Estimates from a network trained on simulations for possibly hypothetical materials.

ML-hybrid DFT (HSE06) run on AlVBO4 (P21/c) finished: predicted band gap = 4.01 eV